A fitted model's guesses for materials that may not exist (not calculations):

compound; space group; functional; energy separation to the next valence band of the same spin [eV]
Mg14 O16 V1 Zn1; Pmmm; ML-r2SCAN+U; 0.012
EuC2O2N2; R3c; ML-r2SCAN; 0.001
As1 Ce1 O4; P2₁/c; ML-r2SCAN+U; 0.000
K4 O17 Pu3 Si4; C2/m; ML-r2SCAN+U; 0.068